Estimated by a model fitted to DFT

3C-SiC, defect pair of a vanadium interstitial and a vacant carbon site; ML-predicted HSE06; pair binding energy (> 0 is attractive) for (Va_C–vanadium_i)^•• formed from Va_C^• + vanadium_i^• 2.24 eV
α-Al2O3, nearest-neighbor pair of a Ni_i interstitial and a Be atom occupying an Al site; ML-predicted HSE06 (remark: shallow levels aren't counted); +3/+2 charge-state transition energy above the VBM 0.33 eV